Surrogate-model predictions for real and hypothetical materials

Task: estimate the ML-HSE06 result for CN6ScSn4Y (P41).
Answer: predicted bandgap 2.1 eV

Q: What does ML-HSE06 give for ZnAlAsTe (Pmn21)?
A: The predicted bandgap is 2.3 eV.

Task: estimate the ML-HSE06 result for ordered Mg0.5Cd0.5Cr2Br8 (C2/c).
Answer: predicted bandgap 2.2 eV

Task: estimate the ML-HSEsol result for CsTaTe3 (P63/mmc).
Answer: predicted bandgap 0.0 eV

Task: estimate the ML-G0W0 with spin-orbit coupling result for As4Cs4HfLi2Mg (I-42m).
Answer: predicted bandgap 2.2 eV

Q: What does ML-HSE06 give for Hf2Ni3O9PdY (C2/m)?
A: The predicted bandgap is 1.9 eV.

Q: What does ML-HSE06 give for ZnGa2SnN4 (P-42m)?
A: The predicted bandgap is 1.8 eV.

Task: estimate the ML-HSE06 result for O4PbTc (P2/c).
Answer: predicted bandgap 2.1 eV

Task: estimate the ML-HSE06 result for Ag2Br5Cs3 (I4/mmm).
Answer: predicted bandgap 2.9 eV

Q: What does ML-HSE06 with spin-orbit coupling give for Ge2Mg2O7Zn (P-421m)?
A: The predicted bandgap is 4.9 eV.

Q: What does ML-HSE06 give for K2GeTe4 (Pm)?
A: The predicted bandgap is 1.2 eV.

Task: estimate the ML-HSE06 result for YGeSbSeS4 (Pmma).
Answer: predicted bandgap 1.5 eV

Task: estimate the ML-HSE06 result for BeThWZn3 (Pbam).
Answer: predicted bandgap 0.0 eV

Task: estimate the ML-HSE06 result for BBiCrPTe6 (R3).
Answer: predicted bandgap 1.0 eV

Task: estimate the ML-GW (G0W0@HSE06) result for ScGeON (Pmc21).
Answer: predicted bandgap 2.1 eV

Task: estimate the ML model of an optimally tuned hybrid with spin-orbit coupling result for GaSeSi (R-3m).
Answer: predicted bandgap 1.8 eV